- Mg₃Ge₄O₁₀(OH)₂ homobilayer: ML-r2SCAN+rVV10 (remark: this method failed a lab check) separation work 0.316 J/m^2
- CuGaP₂Se₆ homobilayer: ML-r2SCAN+rVV10 (remark: this method failed a lab check) separation work 0.279 J/m^2
- bilayer (BrO)2SO4: ML-r2SCAN+rVV10 (remark: this method failed a lab check) separation work 0.209 J/m^2
- Nb₂NiS₆ homobilayer: ML-r2SCAN+rVV10 (remark: this method failed a lab check) separation work 0.340 J/m^2
- MgFe₂S₄ homobilayer: ML-r2SCAN+rVV10 (remark: this method failed a lab check) separation work 0.336 J/m^2
- MnIrSe₄ homobilayer: ML-r2SCAN+rVV10 (remark: this method failed a lab check) separation work 0.406 J/m^2
- FeI₂ homobilayer: ML-r2SCAN+rVV10 (remark: this method failed a lab check) separation work 0.216 J/m^2
- Mg₂CuO₂I₂ homobilayer: ML-r2SCAN+rVV10 (remark: this method failed a lab check) separation work 0.253 J/m^2
- Sb₂Se₂S homobilayer: ML-r2SCAN+rVV10 (remark: this method failed a lab check) separation work 0.297 J/m^2
- bilayer Zn3In2S6: ML-r2SCAN+rVV10 (remark: this method failed a lab check) separation work 0.501 J/m^2
- In₂S₅ homobilayer: ML-r2SCAN+rVV10 (remark: this method failed a lab check) separation work 0.380 J/m^2
- Ta₃SCl₇ homobilayer: ML-r2SCAN+rVV10 (remark: this method failed a lab check) separation work 0.244 J/m^2
- SiAs₂ homobilayer: ML-r2SCAN+rVV10 (remark: this method failed a lab check) separation work 0.291 J/m^2
- CrSbS₄ homobilayer: ML-r2SCAN+rVV10 (remark: this method failed a lab check) separation work 0.272 J/m^2
- MoCdTeO₆ homobilayer: ML-r2SCAN+rVV10 (remark: this method failed a lab check) separation work 0.552 J/m^2
- bilayer Ni2SbTe2: ML-r2SCAN+rVV10 (remark: this method failed a lab check) separation work 0.423 J/m^2